Estimates from a network trained on simulations for real and hypothetical materials (not calculations)

ML-r2SCAN predicts that amorphous Cu–Zr–Fe–P (40 at.% Cu, 27 at.% Zr, 17 at.% Fe and 16 at.% P) (remark: a learned potential made the glass; the modulus is about 15% above a fully relaxed glass's) has a Young's modulus of 110 GPa. ML-r²SCAN+rVV10 predicts that amorphous Si60Ge20Hf11Zn9 oxide (remark: a learned potential made the glass) has a Young's modulus of 64 GPa. ML-r²SCAN+rVV10 gives amorphous Nb₀.₆₂Ti₀.₃₈Ox (remark: a learned potential made the glass) a Young's modulus of 84 GPa. ML-r²SCAN+rVV10 predicts that amorphous C73H27 at 2.714 g/cm³ (remark: a learned potential made the glass) has a Young's modulus of 523 GPa. ML-r²SCAN+rVV10 predicts that amorphous Ge–Si–As–Te (35 at.% Ge, 38 at.% Si, 21 at.% As and 6 at.% Te) (remark: a learned potential made the glass) has a Young's modulus of 73 GPa. ML-r²SCAN+rVV10 gives amorphous Zr₀.₆₆Ti₀.₂₃Ba₀.₁₁Ox (remark: a learned potential made the glass) a Young's modulus of 116 GPa. ML-r²SCAN+rVV10 predicts that amorphous Si₀.₆₂Al₀.₂₇Te₀.₁₁Ox (remark: a learned potential made the glass) has a Young's modulus of 67 GPa. ML-r²SCAN+rVV10 predicts that amorphous Mg₀.₆₂Y₀.₃₃Ta₀.₀₅Ox (remark: a learned potential made the glass) has a Young's modulus of 119 GPa. ML-r²SCAN+rVV10 gives amorphous In–Ge–Sb–Se (21 at.% In, 22 at.% Ge, 29 at.% Sb and 28 at.% Se) (remark: a learned potential made the glass) a Young's modulus of 38.1 GPa. ML-r²SCAN+rVV10 predicts that amorphous Co64Al20Sn16 oxide (remark: a learned potential made the glass) has a Young's modulus of 123 GPa. ML-r²SCAN+rVV10 predicts that amorphous Ge–As–Te–Se (8 at.% Ge, 50 at.% As, 28 at.% Te and 14 at.% Se) (remark: a learned potential made the glass) has a Young's modulus of 20.9 GPa. ML-r2SCAN gives amorphous Fe–Ti–Co–W (39 at.% Fe, 33 at.% Ti, 16 at.% Co and 12 at.% W) (remark: a learned potential made the glass; the modulus is about 15% above a fully relaxed glass's) a Young's modulus of 130 GPa.